Machine-learning estimates, not calculations

When one Ni atom in place of a host Hf atom adjacent to a single Hf vacancy in ferroelectric orthorhombic HfO2 is calculated with estimated HSE06, the complex binding energy, Ni_Hf(-3) + v_Hf(-4) → Ni_Hf–v_Hf(-7) is -1.06 eV.

We ran ML-predicted HSE06 on Pd on C's site next to Sc on C's site in 4H-SiC (remark: shallow levels aren't counted) and found that its E(-1/-2) − E_VBM is 2.46 eV.